Surrogate-model predictions

| Formula | Case | Theory | Energy released by the reaction Sc_Hf(-1) + Ta_Hf(0) → Sc_Hf–Ta_Hf(-1) [eV] |
|---|---|---|---|
| monoclinic HfO2 | substitutional Sc on the Hf sublattice next to Ta replacing a Hf atom | ML-estimated HSE06 | 0.06 |